Formula, Symmetry, Case, Method, Result
ScSBr, Pmmn, calculated at 300 K, ML-r²SCAN+rVV10, lattice thermal conductivity (c) 0.85 W/(m K)
Pd3Nb2Se8, Pbam, -, ML-DFT-r2SCAN, elastic constant (C13) 13 GPa
MoLu2O6, I-42m, -, ML-r²SCAN and HSE06, ionic permittivity 8.1
In3LiRhZr3, P-6, -, ML-DFT-r2SCAN, reflectance (633 nm) 55.9 %
PbHgS3, Pnma, -, ML-DFT-r2SCAN, isochoric specific heat at 298 K 0.229 J/(g K)
Zr8Ag4SnAu7, Pmmn, -, ML-DFT-r2SCAN, lowest plasma frequency 1.42 eV
SnGaSc2Se6, C2/c, -, ML-r²SCAN+rVV10, resistivity times mean free path 90 ×10⁻¹⁶ Ω m²
ZnCu2SiSe3O, Cm, -, ML-DFT-r2SCAN, strongest infrared line 730 cm-1
Pd8Ag6Ca2Sr3Ba, C2/m, -, ML-r²SCAN+rVV10, reflectance (450 nm) 45.3 %
Ga2ZnP3, Imm2, -, ML-DFT-r2SCAN, wavelength (dip in reflectance) 669 nm
YAu4Al8Si, I4/mmm, -, ML-DFT-r2SCAN, daylight through a 10 nm film 31.4 %
Sn3Na2Ge9As12, P-3m1, -, ML-DFT-r2SCAN, longitudinal sound speed 3.68 km/s